Surrogate-model predictions

estimated r2SCAN+rVV10 run on Ta3S2(010) [Aem2]/YGa2(11-20) [P6/mmm] finished: work of separation = 1.09 J m-2
estimated r2SCAN+rVV10 run on Co2MnSi(110) [Fm-3m]/ZnSe(100) [F-43m] (remark: this method failed a lab check: work of separation) finished: work of separation = 1.54 J m-2
estimated r2SCAN+rVV10 run on Pa-3 PtAs2(110) on C2/m BaBiO3(10-1) finished: work of separation = 1.55 J m-2
estimated r2SCAN+rVV10 run on P63/mmc Co(10-11) on Cmcm Zr3AlN(010) finished: work of separation = 4.46 J m-2
estimated r2SCAN+rVV10 run on TiSb2(110) [I4/mcm]/Hf3Si2(110) [P4/mbm] finished: work of separation = 3.04 J m-2
estimated r2SCAN+rVV10 run on Pm(0001) [P6_3/mmc]/Al5C3N(0001) [P6_3/mmc] (remark: this method failed a lab check: work of separation) finished: work of separation = 1.75 J m-2
estimated r2SCAN+rVV10 run on I4/mcm CoSn2(101) on P-3m1 Ta2C(10-10) finished: work of separation = 3.75 J m-2
estimated r2SCAN+rVV10 run on Pm-3m CsHgF3(100) on P-3m1 Tm2O2S(0001) finished: work of separation = 1.13 J m-2
estimated r2SCAN+rVV10 run on ScPdSb(110) [F-43m]/DyNiSb(110) [F-43m] finished: work of separation = 2.76 J m-2
estimated r2SCAN+rVV10 run on Fd-3m LaMg2(111) on P63/mmc Ti2AlC(0001) finished: work of separation = 2.88 J m-2
estimated r2SCAN+rVV10 run on MoSe2(0001) [P6_3/mmc]/SrSnO3(001) [Pnma] finished: work of separation = 0.41 J m-2
estimated r2SCAN+rVV10 run on Pmmn RuB2(110) on F-43m AlAs(110) (remark: this method failed a lab check: work of separation) finished: work of separation = 2.14 J m-2
estimated r2SCAN+rVV10 run on NbN(10-10) [P-6m2]/Ta4N5(100) [I4/m] finished: work of separation = 2.16 J m-2
estimated r2SCAN+rVV10 run on Nb2B3(010) [Cmcm]/Li2Te(110) [Fm-3m] (remark: this method failed a lab check: work of separation) finished: work of separation = 1.15 J m-2
estimated r2SCAN+rVV10 run on TaS2(0001) [P6_3/mmc]/Ta5Si3(110) [I4/mcm] finished: work of separation = 2.4 J m-2
estimated r2SCAN+rVV10 run on Immm Nb3B4(001) on P63/m Nb3Se4(10-10) finished: work of separation = 2.35 J m-2
estimated r2SCAN+rVV10 run on RbLuSe2(10-14) [R-3m]/PbBr2(001) [Pnma] finished: work of separation = 0.43 J m-2
estimated r2SCAN+rVV10 run on MgTi2O5(110) [Cmcm]/AlGaN2(100) [Pmc2_1] [wurtzite (11-20)] finished: work of separation = 2.2 J m-2
estimated r2SCAN+rVV10 run on Hf3Si2(110) [P4/mbm]/LaCd(111) [Pm-3m] finished: work of separation = 2.86 J m-2
estimated r2SCAN+rVV10 run on Ag3AsS3(11-20) [R3c]/TlSe(100) [I4/mcm] finished: work of separation = 0.39 J m-2
estimated r2SCAN+rVV10 run on Bi2O2Se(112) [I4/mmm]/K2PtCl4(201) [P4/mmm] finished: work of separation = 0.38 J m-2
estimated r2SCAN+rVV10 run on Xe(100) [Fm-3m]/CrSi2(10-10) [P6_222] finished: work of separation = 0.31 J m-2
estimated r2SCAN+rVV10 run on CuAu(101)/Mo2C(101) interface (remark: this method has passed no lab check, and failed one on pairs that react) finished: work of separation = 2.91 J m-2
estimated r2SCAN+rVV10 run on Rh(100) [Fm-3m]/Fe(100) [Im-3m] finished: work of separation = 4.83 J m-2